Estimated by a model fitted to DFT

With estimated HSE06, we obtain for B on Hf's site next to Si on Hf's site in monoclinic HfO2 in P21/c (remark: shallow levels aren't counted) a location of ε(0/-1) above the valence band edge of 1.14 eV.